# Output of a DFT surrogate for known or invented materials (not first-principles results)

crystal	space group	method	rms Fermi velocity [×10⁵ m/s]
Ti$_{6}$SbPd	I4/mmm, no. 139	ML-r2SCAN	2.00
Y4In6Rh9	Cmcm	ML-r2SCAN	3.64
Cr$_{4}$SeS$_{3}$	Pbcn, no. 60	ML-r2SCAN	2.56
VNiMnIr	F$\bar{4}$3m, no. 216	ML-r2SCAN	3.12
CaMgNiSn$_{4}$Pd	Cm, no. 8	ML-r2SCAN	6.66
Sc5Mg2V2Pd	P4/mbm	ML-r2SCAN	2.05
Pt$_{6}$Sc$_{5}$	P1, no. 1	ML-r2SCAN	3.29
Sc$_{4}$SeS$_{3}$	Cmmm, no. 65	ML-r2SCAN	4.90
LuZr$_{14}$Zn$_{7}$Sn$_{8}$Pd	Fm$\bar{3}$m, no. 225	ML-r2SCAN	2.42
Mo$_{5}$Nb$_{6}$Pt	Immm, no. 71	ML-r2SCAN	5.15
Sr$_{3}$Pd$_{2}$Al$_{2}$	C2/m, no. 12	ML-r2SCAN	4.48
Rh7YAu3	P3m1	ML-r²SCAN+rVV10	3.09
PuNiOS$_{2}$	C2/m, no. 12	ML-r2SCAN	1.31
Ba$_{3}$Cu$_{2}$RuSe$_{9}$	C2/m, no. 12	ML-r²SCAN+U	2.11
Ba$_{2}$GaGe	P2$_{1}$/m, no. 11	ML-r2SCAN	2.78
ScCuSn	P4/nmm, no. 129	ML-r2SCAN	4.84